Crystal  Theory  Remark  Predicted Tauc gap [eV]
amorphous Ge11P8Te35S46  ML-r²SCAN with HSE06's shift  a learned potential made the glass; this method failed a lab check  1.0
non-crystalline Ga0.14As0.32Se0.54  ML-r²SCAN with HSE06's shift  a learned potential made the glass; this method failed a lab check  1.4
amorphous Sb45Ge18Si37  ML-r²SCAN with HSE06's shift  a learned potential made the glass; this method failed a lab check  0.4
non-crystalline Ge0.14Te0.14Se0.07S0.65  ML-r²SCAN with HSE06's shift  a learned potential made the glass; this method failed a lab check  1.6
non-crystalline SiAlNaOxNy (Si:Al:Na = 66:28:6, O:N = 80:20)  ML-r²SCAN with HSE06's shift  a learned potential made the glass; this method failed a lab check  5.8
amorphous Al49La26Y25 oxide  ML-r²SCAN with HSE06's shift  a learned potential made the glass; this method failed a lab check  5.8
non-crystalline In0.16Ge0.26Se0.58  ML-r²SCAN with HSE06's shift  a learned potential made the glass; this method failed a lab check  1.2
non-crystalline Si0.64Al0.21Zr0.15O1.895  ML-r²SCAN with HSE06's shift  a learned potential made the glass; this method failed a lab check  5.9
amorphous Ca86Sr11Sn3 oxide  ML-r²SCAN with HSE06's shift  a learned potential made the glass; this method failed a lab check  4.0
non-crystalline SiZrOxNy (Si:Zr = 75:25, O:N = 58:42)  ML-r²SCAN with HSE06's shift  a learned potential made the glass; this method failed a lab check  3.8
glassy silicon aluminum barium oxide (Al/(Si+Al+Ba) = 0.22, Ba/(Si+Al+Ba) = 0.09)  ML-r²SCAN with HSE06's shift  a learned potential made the glass; this method failed a lab check  6.7
non-crystalline As0.62Te0.32Se0.06  ML-r²SCAN with HSE06's shift  a learned potential made the glass; this method failed a lab check  0.7
non-crystalline Ga0.27Ge0.14Te0.2Se0.39  ML-r²SCAN with HSE06's shift  a learned potential made the glass; this method failed a lab check  1.1
amorphous Al31K25B23Si21 oxide  ML-r²SCAN with HSE06's shift  a learned potential made the glass; this method failed a lab check  6.2
non-crystalline Hf0.84La0.08Ta0.05Sc0.03O1.97  ML-r²SCAN with HSE06's shift  a learned potential made the glass; this method failed a lab check  5.3
non-crystalline Al0.72Si0.22Zr0.06O1.64  ML-r²SCAN with HSE06's shift  a learned potential made the glass; this method failed a lab check  5.8
non-crystalline Pb0.75Zr0.19Si0.06O1.25  ML-r²SCAN with HSE06's shift  a learned potential made the glass; this method failed a lab check  2.9
amorphous Si84Ca16 oxynitride with 74% N  ML-r²SCAN with HSE06's shift  a learned potential made the glass; this method failed a lab check  4.8
non-crystalline GeSiCaOxNy (Ge:Si:Ca = 66:24:10, O:N = 83:17)  ML-r²SCAN with HSE06's shift  a learned potential made the glass; this method failed a lab check  4.3
non-crystalline Hf0.85La0.09Sc0.06O1.925  ML-r²SCAN with HSE06's shift  a learned potential made the glass; this method failed a lab check  5.5
amorphous Si29Sb15Te38S18  ML-r²SCAN with HSE06's shift  a learned potential made the glass; this method failed a lab check  1.2
a-Fe0.41Ta0.34As0.13Sb0.12  ML-r²SCAN with HSE06's shift  a learned potential made the glass; this method failed a lab check  2.7
non-crystalline Si0.18Se0.77S0.05  ML-r²SCAN with HSE06's shift  a learned potential made the glass; this method failed a lab check  1.7
non-crystalline As0.25Se0.63S0.12  ML-r²SCAN with HSE06's shift  a learned potential made the glass; this method failed a lab check  1.6